Approximate values: calculated results with some random noise added.

Turning to a-Ni0.50Si0.50/Si (contact sample 4, dopant: Ga_Si, plane 3, site 3, NN: 4 Si), the approximate r2SCAN (VASP, unrelaxed, k points: 4) change in electron Schottky barrier height amounts to about 0.3 eV.
Checked the approximate r2SCAN (VASP, relaxed) change in electron Schottky barrier height for the As-for-Si substitution on the amorphous side of the Ti0.50(Si,Ge)0.50/Si0.5Ge0.5 junction (sample 15, site 8, local environment: 5 Ti, 2 Ge, 2 Si) and got about -0.1 eV.
As for the Sb_Si defect coordinated to 3 Ti and 3 Si at site 1 in plane 1 of Si/a-Ti0.50Si0.50 junction sample 11, the change in electron Schottky barrier height with approximate r2SCAN (Ansatz, unrelaxed, k points: 4, spin orbit: False) comes out at -0.18 eV.
The approximate r2SCAN (VASP, unrelaxed, k points: 4) data give the change in electron Schottky barrier height for substitutional Al on Si site 5 (6 Ti and 3 Si neighbors) in the film of the amorphous Ti0.50Si0.50/Si contact (sample 2) as about 0.1 eV.
Evaluating the change in electron Schottky barrier height for a-Zr0.50Si0.50/Si (contact sample 1, dopant: Ga_Si, plane 4, site 1, NN: 4 Si) with approximate r2SCAN (VASP, relaxed, k points: 6) gives about 0.49 eV.
Applied to the P-for-Si substitution on the amorphous side of the Ti0.50(Si,Ge)0.50/Si0.5Ge0.5 junction (sample 17, site 3, local environment: 3 Ti, 1 Ge, 2 Si), approximate r2SCAN (VASP, relaxed) gives the change in electron Schottky barrier height as about -0.13 eV.
In this work, the change in electron Schottky barrier height for substitutional C on Si site 1 (6 Ti and 2 Si neighbors) in the film of the amorphous Ti0.50Si0.50/Si contact (sample 11) at the approximate r2SCAN (Ansatz, unrelaxed) level is -0.1 eV.
If you need the change in electron Schottky barrier height for Se for Si in plane 1 (site 1, with 4 Si as neighbours) at a contact of amorphous Pt0.50Si0.50 on Si, sample 1, approximate HSE06 with spin–orbit coupling gives -0.59 eV.
As for Ga for Si in plane 3 (site 1, with 4 Si as neighbours) at a contact of amorphous Ti0.50Si0.50 on Si, wide sample 6, the change in electron Schottky barrier height with approximate r2SCAN (VASP, relaxed) comes out at about 0.14 eV.
Within approximate r2SCAN (VASP, relaxed), the change in electron Schottky barrier height for the As-doped a-Ti0.50Si0.50/Si contact (wide-cell sample 1, dopant on Si site 3 in plane 5, with 4 Si neighbors) comes to about -0.4 eV.
System: substitutional Sb on Si site 5 (6 Ti and 2 Si neighbors) in the film of the amorphous Ti0.50Si0.50/Si contact (sample 23); functional: approximate HSE06 with spin–orbit coupling; change in electron Schottky barrier height: 0.03 eV.
